Output of a DFT surrogate for materials that may not exist.

compound  symmetry  functional  result
Sr2BaO6H6  P2_1/c  ML-r²SCAN+U shifted to the HSE06 gap  RI at 589 nm 1.68
Mo-Pt-Al compound MoPt3Al  Cmcm  ML-r2SCAN meta-GGA  elastic stiffness C44 89.2 GPa